* crystalline HfZrN2 on top of a-ZrO2: ML-DFT (r2SCAN) (remark: a learned potential made the glass) work of adhesion Wad for rigid separation 2.41 J/m^2